{"formula": "a-Al-La-Mg-O-N (cation ratio Al:La:Mg = 65:29:6, N/(N+O) = 0.32)", "xc": "ML-r2SCAN with HSE06's shift", "remark": "a learned potential made the glass; this method failed a lab check", "predicted Tauc gap [eV]": 4.15}